Estimates, from a fitted model

compound | ML-estimated stiffness coefficient C11 [GPa]
Sr5As4 = 84
Mn0.46Ni0.54 = 175
Fe0.36Pt0.64 = 335
FeCaLaO4 = 222
Rb2TbAgBr6 = 37.1
Ga3HfP5O19 = 129
WSn2Co = 213
K4Cl2O = 40.5